Product: Ca₀.₀₈OZn₀.₉₂
ML-estimated band gap: 3.7 electron volts
yeah AlF2 has an ML-estimated compression modulus of 36 GPa
In contrast, ZnCdSe₄C₄O₄ has an ML-estimated average atomic volume of 20 Å³.
Property summary for K₆TmC₃O₉: ML-estimated band gap, 4.51 electronvolts.